Calculated results with some random noise added

formula & space group & case & functional & depth of the +2/0 level below the CBM [eV] \\
\hline
polar orthorhombic HfO2 & Pca21 & O_i-O_i pair & approximate HSE06 & 4.64 \\